Calculated results with some random noise added

monoclinic gallium oxide, Mg incorporated on the Ga sublattice next to C incorporated on the O sublattice by approximate DFT-HSE06 (remark: the host may rearrange around C_O–Mg_Ga(+1)) → transition level below conduction band (+1/0) 1.04 eV
sapphire (alumina), vacancy on the O sublattice next to Hf incorporated on the Al sublattice by approximate DFT-HSE06 → transition level below conduction band (-1/-2) 1.06 eV
β-silicon nitride, Ge incorporated on the Si sublattice next to Ge incorporated on the Si sublattice by approximate DFT-HSE06 → transition level below conduction band (0/-2) 0.86 eV